Machine-learning estimates, not calculations

At the ML-predicted r2SCAN+rVV10 level, Ba$_{2}$NF (10$\bar{1}$4) grown on MgAl$_{2}$C$_{2}$ (0001) shows a work of separation of 0.91 J/m².
At the ML-predicted r2SCAN+rVV10 level, Fm-3m CaTe(100) on F-43m InAs(110) shows a work of separation of 0.28 J/m².
At the ML-predicted r2SCAN+rVV10 level, I4/mmm NbGa3(101) on Pnma SrV2O6(100) (remark: this method failed a lab check: work of separation) shows a work of separation of 0.87 J/m².
According to ML-predicted r2SCAN+rVV10, P42/mnm Bi2MgO6(100) on Pn-3m Ag2O(100) has a work of separation of 1.66 J/m².
According to ML-predicted r2SCAN+rVV10, MgSc$_{2}$S$_{4}$ (100) grown on KLaO$_{2}$ (10$\bar{1}$4) has a work of separation of 1.06 J/m².
According to ML-predicted r2SCAN+rVV10, NaCl (100) grown on LiAlSi (100) has a work of separation of 0.37 J/m².
At the ML-predicted r2SCAN+rVV10 level, Sn (100) grown on Cu$_{2}$O (110) (remark: this method failed a lab check: work of separation) shows a work of separation of 1.58 J/m².
According to ML-predicted r2SCAN+rVV10, P21/c MoO2(010) on 4H SiC(11-20) (remark: this method failed a lab check: work of separation) has a work of separation of 3.18 J/m².